Zr5Ge3P (P63/mcm) by ML-DFT (r2SCAN) => shear modulus 94 GPa
film of crystalline TaZr on HfO2 by ML-DFT (r2SCAN) (remark: a learned potential made the glass) => unrelaxed work of separation 3.59 J/m²